Properties predicted by machine learning for known or invented materials.

Compound, Method, Remark, n-SBH [eV]
I4/mmm titanium trialuminide (001)/I-42d CuBSe2(101), ML-r²SCAN+rVV10 with HSE06 band edges, this method failed a lab check, 1.53
P6/mmm ThNi2(10-10)/P-3m1 Ag2BaS2(0001), ML-r²SCAN+rVV10 with HSE06 band edges, this method failed a lab check, 0.24
I4/mmm zirconium dihydride (112)/P4mm barium titanate (110), ML-r²SCAN+rVV10 with HSE06 band edges, this method failed a lab check, 0.00
P6_3/mmc rhenium(10-11)/Pnma copper antimony disulfide (001), ML-r²SCAN+rVV10 with HSE06 band edges, this method failed a lab check, 0.70
Pm-3m LaCd(110)/Pnma molybdenum trioxide (100), ML-r²SCAN+rVV10 with HSE06 band edges, this method failed a lab check, 0.18
P63/mmc Nd(0001) on P2/c MgWO4(010), ML-r²SCAN+rVV10 with HSE06 band edges, this method failed a lab check; 4f levels left out, 0.38
Fdd2 Y3Ge5(010)/I-42d zinc tin antimonide (101), ML-r²SCAN+rVV10 with HSE06 band edges, this method failed a lab check, 0.33
Fdd2 Y3Ge5(010)/P2/c magnesium tungstate (110), ML-r²SCAN+rVV10 with HSE06 band edges, this method failed a lab check, 0.40
P41212 Ti5Si4(001) on I4mm Pb2ZrTiO6(110) [perovskite (100)], ML-r²SCAN+rVV10 with HSE06 band edges, this method failed a lab check, 0.65
Fd-3m NdMg2(100)/Pnma thallium fluoroberyllate (001), ML-r²SCAN+rVV10 with HSE06 band edges, this method failed a lab check; 4f levels left out, 1.15
Cmcm yttrium monosilicide (010)/P4_2/mbc palladium(II) selenide (100), ML-r²SCAN+rVV10 with HSE06 band edges, this method failed a lab check, 0.19
P6_3/mmc rhodium monotelluride (10-10)/F-43m TiPdSn(110), ML-r²SCAN+rVV10 with HSE06 band edges, this method failed a lab check, 0.28
C2/m Ni3Sn4(001)/P4_2/nmc hafnium oxide (001), ML-r²SCAN+rVV10 with HSE06 band edges, this method failed a lab check, 1.74
Fm-3m lanthanum antimonide (100)/Cmc2_1 Ca3Ti2O7(100), ML-r²SCAN+rVV10 with HSE06 band edges, this method failed a lab check, 0.59
P4/mmm Sr2Nb5O9(001)/Fm-3m yttrium nitride (100), ML-r²SCAN+rVV10 with HSE06 band edges, this method failed a lab check, -0.19
P6_3/mmc Zr3Al3C5(0001)/Pnma molybdenum trioxide (100), ML-r²SCAN+rVV10 with HSE06 band edges, this method failed a lab check, 0.27
I4/mcm titanium diantimonide (110)/R-3c gallium oxide (0001), ML-r²SCAN+rVV10 with HSE06 band edges, this method failed a lab check, 0.86
Pnma iridium monosilicide (010)/P4/nmm lanthanum oxyfluoride (001), ML-r²SCAN+rVV10 with HSE06 band edges, this method failed a lab check, 3.11
I4_1/amd dimolybdenum nitride (001)/P4_2/nmc zinc phosphide (001), ML-r²SCAN+rVV10 with HSE06 band edges, this method failed a lab check, 0.85
Fm-3m gold(100)/I222 Ag2BaSnSe4(010), ML-r²SCAN+rVV10 with HSE06 band edges, this method failed a lab check, 0.78
P6/mmm yttrium disilicide (11-20)/F-43m SiGe(110), ML-r²SCAN+rVV10 with HSE06 band edges, this method failed a lab check, 0.82
P4/mmm PdHg(110)/R-3m calcium uranate (10-11), ML-r²SCAN+rVV10 with HSE06 band edges, this method failed a lab check, 0.61
"Fd-3m iron(II,III) oxide (100)/R-3m KErS2(0001)", ML-r²SCAN+rVV10 with HSE06 band edges, this method failed a lab check; 4f levels left out, 2.65
I4/mcm pentamolybdenum trisilicide (110)/Fm-3m sodium bromide (100), ML-r²SCAN+rVV10 with HSE06 band edges, this method failed a lab check, 1.55
Fm-3m Co2FeAl(111)/P6_3/mmc tungsten disulfide (0001), ML-r²SCAN+rVV10 with HSE06 band edges, this method failed a lab check, 0.59
"P6_3/mmc ruthenium(0001)/F-43m beryllium sulfide (100), fit 2", ML-r²SCAN+rVV10 with HSE06 band edges, this method failed a lab check, 1.95
"P-31m Ta2N(11-2-1) on P3221 SiO2(10-11), fit 2", ML-r²SCAN+rVV10 with HSE06 band edges, this method failed a lab check, 2.87
I4_1md niobium arsenide (001)/R-3m antimony telluride (0001), ML-r²SCAN+rVV10 with HSE06 band edges, this method failed a lab check, -0.14
I4/mmm zirconium dihydride (101)/Pm-3m strontium zirconate (110), ML-r²SCAN+rVV10 with HSE06 band edges, this method failed a lab check, 0.64
R-3m antimony(0001)/R-3m magnesium cyanamide (11-20), ML-r²SCAN+rVV10 with HSE06 band edges, this method failed a lab check, 3.29
Im-3m Ta(100) on F-43m ScPdSb(110), ML-r²SCAN+rVV10 with HSE06 band edges, this method failed a lab check, 0.49
I4/m Zr5Te4(100)/Fddd RuGa2(111), ML-r²SCAN+rVV10 with HSE06 band edges, this method failed a lab check, 0.84